These calculated values have been blurred a little, so none is exact

- monoclinic HfO2, nearest-neighbor pair of Sr on the Hf site and substitutional Sn on the Hf sublattice: approximate HSE06 (remark: the host may rearrange around Sn_Hf–Sr_Hf(0); the host may rearrange around Sr_Hf(0)) defect-pair binding energy for Sn_Hf(0) + Sr_Hf(0) → Sn_Hf–Sr_Hf(0) 0.68 eV